ML estimates for known or invented materials (not first-principles results).

When TiIr on 4H-SiC(000-1) is calculated with ML-r2SCAN with HSE06 band edges (remark: this method failed a lab check), the n-type Schottky barrier is 1.17 eV.
We ran ML-DFT-HSE06 on Mn on the Ag site (MnAg) in AgMn₂GaS₄ in Pmn2₁, no. 31 (remark: further charges may be stable) and found that its (+/0) level relative to the valence band maximum is 2.47 eV.
We ran ML-r2SCAN with hybrid band edges on germanium covered by La₀.₈Al₀.₂O₁.₅ (remark: a learned potential made the glass; this method failed a lab check) and found that its electron tunneling barrier is 2.91 eV.
When a (100) slab of AlIn₂GaAs₄ in P1, no. 1 is calculated with ML-r2SCAN+rVV10, the E_vac − E_VBM is 5.27 eV.
When Zr2Co2Zn3W7 in P-6 is calculated with ML-DFT-r2SCAN, the modulus of rigidity (G) is 86 GPa.
We ran ML-DFT-HSE06 on C₂₆H₂₂Pt₂N₂O₂ in P1̄, no. 2 and found that its estimated bandgap is 3.08 eV.
When SrCa₇Zn₁₆Si₈Te₃₂ in P1̄, no. 2 is calculated with ML-DD-r2SCANH with spin-orbit coupling, the estimated bandgap is 1.71 eV.
When NaTlAg2Cl6 in R3 is calculated with ML-r2SCAN+rVV10, the conduction-band effective mass is 0.56 m_e.
When LiTmSiO4 in P21/c is calculated with ML-DFT-r2SCAN, the isotopically pure average lattice thermal conductivity at 300 K (r2SCAN, BTE) is 6.4 W/(m·K).
When a (100) slab of Ti₂Pt₂Sn in P4₂/mnm, no. 136 is calculated with an ML model of the study of adsorption in HSE06 (starting from r2SCAN's structures), the hybrid-DFT (HSE06) adsorption energy for *O is -1.90 eV.
When La3SiBr3 in I4132 is calculated with ML-DFT-HSE06, the estimated bandgap is 0.00 eV.
When SrCuSn6 in P4/mmm is calculated with ML-DFT-r2SCAN, the ωp is 4.90 eV.
We ran ML-HSE06 with spin–orbit coupling on Al₀.₁₂₅Ga₀.₈₇₅As₀.₆₂₅Sb₀.₃₇₅/Zn₀.₁₈₇₅Cd₀.₈₁₂₅Se₀.₇₅Te₀.₂₅, coherently strained to (001)-oriented GaAs (remark: this method failed a lab check) and found that its conduction-band offset (Zn₀.₁₈₇₅Cd₀.₈₁₂₅Se₀.₇₅Te₀.₂₅ minus Al₀.₁₂₅Ga₀.₈₇₅As₀.₆₂₅Sb₀.₃₇₅) is -0.58 eV.
We ran ML-DFT-r2SCAN on a (201̄) slab of LuTa₃InIrO₁₂ in C2/m, no. 12 and found that its γ_surf is 1.19 J/m2.
We ran ML-DFT-r2SCAN on a (015) slab of W₂Cu₂SiB₄ in Immm, no. 71 and found that its γ_surf is 1.91 J/m2.
We ran ML-r2SCAN with HSE06's shift on amorphous B48La45Si7 oxide (remark: a learned potential made the glass; this method failed a lab check) and found that its estimated E_Tauc is 6.21 eV.
We ran ML-r2SCAN+rVV10 with HSE06 band edges on S on As's site in LaAs2 in P21/c (in the growth that favours it most) (remark: further charges may be stable) and found that its E_form (EF at midgap) is 1.00 eV.
We ran ML-HSE06 with spin–orbit coupling on MgSe/Ge on GaAs(110) (remark: this method failed a lab check) and found that its valence-band offset (MgSe minus Ge) is -2.20 eV.
We ran ML-r2SCAN+rVV10 on Zn(0001) on LaAlO3(10−14) (rhombohedral perovskite structure) (remark: this method failed a lab check) and found that its work of separation is 0.77 J/m2.
We ran ML-r2SCAN+rVV10 on a (110) slab of Cd₈Hg₄Te₉S₃ in I4₁/a, no. 88 and found that its E_vac − E_VBM is 5.51 eV.
When a sodium iodide (100)/indium nitride (0001)A junction is calculated with ML-r2SCAN+rVV10 with HSE06 band edges, the valence-band offset (NaI minus InN) is -0.93 eV.
When a (110) slab of CoNi₂Ge₄ in C2/m, no. 12 is calculated with ML-DFT-r2SCAN, the workfunction is 4.61 eV.
When amorphous CaO-SiO₂-HfO₂ (27 mol% SiO₂ and 20 mol% HfO₂, balance CaO) is calculated with ML-r2SCAN with HSE06's shift (remark: a learned potential made the glass; this method failed a lab check), the estimated E_Tauc is 5.82 eV.
We ran ML-DFT-r2SCAN on the (301) surface of MgSc3Cu2Pd13 in P4/mbm and found that its workfunction is 4.43 eV.